Values estimated by a neural network for materials that may not exist (not simulated directly)

Calculations on the copper(111)/1L α-In2Se3 (tetrahedral indium down) junction with ML-r²SCAN+rVV10 yield an unrelaxed separation energy per unit area of 0.70 J m⁻².
Calculations on a (21-30)-oriented hexagonal Cu3Ge surface (P63/mmc) with ML-r²SCAN yield a surface energy per unit area of 1.14 J m⁻².
With ML-r²SCAN+rVV10, we obtain for Se42Sn40Te18 glass (remark: a learned potential made the glass) a formation energy per atom of -0.22 eV per atom.
Calculations on In0.25Al0.0625Ga0.6875Sb/AlAs0.5Sb0.5 on InAs(001) with ML-HSE06+SOC (remark: this method failed a lab check) yield a conduction band lineup (AlAs0.5Sb0.5 measured from In0.25Al0.0625Ga0.6875Sb) of 0.12 eV.
With ML-r²SCAN+rVV10, we obtain for orthorhombic Hg2MgS3 (Cmc21) an effective mass of holes of 1.22 m₀.
With ML-HSE, we obtain for hexagonal B4Sc3Se (P-6m2) a predicted bandgap energy of 0.00 eV.
Calculations on Ge56S22Se22 glass with ML-r²SCAN (remark: a learned potential made the glass) yield a static relative permittivity of 20.2.
Calculations on monolayer BiOCl on TaN(110) with ML-r²SCAN+rVV10 with HSE06 band edges (remark: this method failed a lab check) yield an n-type barrier height of -0.07 eV.
Calculations on orthorhombic As2B3P (Cmc21) with ML-LAK yield a formation energy of -0.21 eV per atom.
Calculations on the nickel(100)/1L tin selenide junction with ML-r²SCAN+rVV10 with HSE06 band edges (remark: this method failed a lab check) yield an n-type barrier height of 0.52 eV.
With ML-r²SCAN+rVV10, we obtain for trigonal AsBiI3Y (P3) an effective mass of holes of 0.90 m₀.
Calculations on a (152)-oriented orthorhombic Ag6Ga2Sr surface (Imm2) with ML-r²SCAN yield a surface energy per unit area of 0.86 J m⁻².
Calculations on amorphous Ta54Zr28C12Pt6 at 2.042 g/cm³ with ML-r²SCAN+rVV10 (remark: a learned potential made the glass) yield a formation energy per atom of -0.08 eV per atom.
With ML-r²SCAN, we obtain for a (131)-oriented orthorhombic BiCdNaTe3 surface (Cmcm) a surface energy per unit area of 0.24 J m⁻².
Calculations on Si on P's site in Ag2P4O11 (C2/m) with ML-r²SCAN with HSE06 band edges (remark: further charges may be stable) yield an ε(1-/0) − Ev of 1.64 eV.
Calculations on monoclinic As3Cd2PSn2 (C2) with ML-r²SCAN+rVV10 yield an average LTC at room temperature excluding isotope scattering, from r2SCAN Boltzmann transport calculations of 8.4 W/mK.
Calculations on aluminum antimonide (110) contacted by Ti3Sb with ML-r²SCAN yield a specific interface energy γi of 0.59 J m⁻².
Calculations on orthorhombic P2ScSe2Y3 (Immm) with ML-r²SCAN yield a formation energy of -1.99 eV per atom.
With ML-r²SCAN, we obtain for a (201)-oriented monoclinic Mn3Pd2Rh surface (C2/m) a surface energy per unit area of 1.84 J m⁻².
With ML-r²SCAN+U+rVV10, we obtain for triclinic Cl8Co2CsK (P-1) an effective mass of electrons of 44 m₀.
With ML-r²SCAN+rVV10, we obtain for yttrium diboride (10−11) with a platinum(111) overlayer (remark: this method failed a lab check) an interfacial cleavage energy of 4.19 J m⁻².
Calculations on barium magnesium tungstate (111) on a barium iodide (101) substrate with ML-r²SCAN+rVV10 with HSE06 band edges yield a valence band lineup (Ba2MgWO6 measured from BaI2) of -0.36 eV.
With ML-rev-vdW-DF2, we obtain for orthorhombic MnV15 (Cmmm) a predicted bandgap energy of 0.00 eV.
With ML-r²SCAN+rVV10, we obtain for Nb0.86Si0.06La0.05Y0.03O2.39 glass (remark: a learned potential made the glass) a Young modulus of 66 GPa.